Surrogate-model predictions for possibly hypothetical materials

Compound, Symmetry, System, Method, Remark, Result
In0.375Ga0.625P/AlAs interface on a (001) GaSb substrate, -, -, ML-HSE06 + spin-orbit coupling, this method failed a lab check, hole barrier from the first layer into the second 0.2 eV
CsAuSe2, P4/mbm, at 300 K, ML-r2SCAN+rVV10, -, isotopically pure lattice thermal conductivity 2.4 W/(m K)
ordered AlAs0.5P0.5, I-42d, "P_i center, under the most favorable growth conditions for the defect", ML-r2SCAN+rVV10 with HSE06 band edges, further charges may be stable, formation energy with Fermi level in mid gap 3.6 eV
cubic calcium manganese oxide, -, -, ML-r2SCAN+U and HSE06, -, electronic permittivity 7.2
"non-crystalline Se-Si-Te-Al (30 at.% Si, 23 at.% Te and 13 at.% Al, balance Se)", -, -, ML-r2SCAN with HSE06's shift, a learned potential made the glass; this method failed a lab check, predicted Tauc gap 1.9 eV
Cu3Au (111)/Hf-terminated SrHfO3 (010) (orthorhombic perovskite type), -, -, ML-r2SCAN+rVV10, this method failed a lab check, work of separation 1.1 J/m²
film of a-Zr0.7Ta0.3O2.15 on 4H-SiC, -, -, ML-r2SCAN with hybrid band edges, a learned potential made the glass; this method failed a lab check, electron barrier 0.3 eV
Al0.125Ga0.875As/GaAs0.875P0.125 interface on a (001) In0.125Al0.875As substrate, -, -, ML-HSE06 + spin-orbit coupling, this method failed a lab check, electron barrier from the first layer into the second 0.0 eV
Sc2P3Br, R3c, -, ML-DFT (r2SCAN), without LO-TO splitting, highest zone-center phonon 440 cm-1
Pb2In2TiBa2F14, P1, "(010) face, from the bulk band edges", ML-hybrid DFT (HSE06), -, ionization potential 6.1 eV
LaSc0.25In0.75O3/La0.5Bi0.5LuO3 interface on a (001) Ba0.5Sr0.5ZrO3 substrate, -, -, an ML model of a dielectric-dependent hybrid + spin-orbit coupling, this method failed a lab check, hole barrier from the first layer into the second -0.7 eV
InGeSiAs, I212121, Ge on In's site, ML-r2SCAN with HSE06 band edges, further charges may be stable, transition level above valence band (+1/0) 0.9 eV
Ca, Im-3m, dilute Mg solute, ML-DFT (r2SCAN), -, heat of solution from its element 0.3 eV
Co12GdB6, R-3m, (10-14) face, ML-DFT (PBEsol), -, work function 4.4 eV
Ga4Ta3Hf2, P21/c, (010) face, an ML model of the study of adsorption in HSE06+D4 (starting from r2SCAN's structures), -, adsorption energy of O by HSE06+D4 -3.0 eV
Co (0001)/BaO-terminated BaTiO3 (001) (cubic perovskite type), -, -, ML-r2SCAN+rVV10 with HSE06 band edges, -, electron barrier 1.4 eV